Estimated by a model fitted to DFT

Formula & Space group & Case & Theory & Reaction energy gain for I_O(+1) + Cu_i(+2) → I_O–Cu_i(+3) [eV] \\
\hline
alpha-quartz SiO2 & P3221 & interstitial Cu in the first coordination shell of I at a site normally held by O & ML-HSE06 & -1.2 \\